Calculated results with some random noise added

## HfO2 in Pca21, 1NN complex of H at an interstitial site with a single C atom replacing O
approximate HSE06 results
remark: the host may rearrange around C_O–H_i(+7); C_O–H_i(+7) may not be converged; the host may rearrange around C_O(+6); C_O(+6) may not be converged
binding energy (positive if they attract) (C_O(+6) + H_i(+1) → C_O–H_i(+7)): -1.54 eV

## hexagonal BN, O at a site normally held by N adjacent to Mg at a site normally held by B
approximate HSE06 results
thermodynamic charge transition level (0/-1) from the valence band: 4.69 eV

## monoclinic ZrO2, Ta_Zr substitution beside N replacing an O atom
approximate HSE06 results
remark: N_O–Ta_Zr(+8) may not be converged; N_O–Ta_Zr(+6) may not be converged
transition level above valence band (+8/+6): 0.45 eV

## α-quartz SiO2 in P3221, complex of a germanium atom occupying a silicon site and substitutional tin on the silicon sublattice
approximate HSE06 results
remark: the host may rearrange around Ge_Si–Sn_Si(-2); a lower state of Ge_Si–Sn_Si(-2) may be missing
ε(-1/-2) − E_V: 6.24 eV

## α-Al2O3, first-neighbour pair formed by C at a site normally held by O and La substituting for Al
approximate HSE06 results
remark: C_O–La_Al(-2) has rearranged away from the named sites
E(-1/-2) − E_VBM: 4.74 eV

## w-AlN, Ga on Al's site next to interstitial N
approximate HSE06 results
ε(+3/+2) above the valence band maximum: 0.38 eV

## 4H-SiC in No. 186, pair made of Si-site vanadium and a Si vacancy
approximate HSE06 results
remark: vanadium_Si–v_Si(+1) can rearrange into a lower defect; vanadium_Si–v_Si(0) can rearrange into a lower defect; vanadium_Si–v_Si can rearrange into a lower defect
(+/0) thermodynamic transition level above the valence band edge: 0.24 eV